formula, symmetry, functional, imaginary dielectric function ε2 (interband only) at 3 eV
TcAu2Tl5, P4/nmm, ML-r2SCAN, 15
Ga2Au6Cu, Fmmm, ML-r2SCAN, 7.7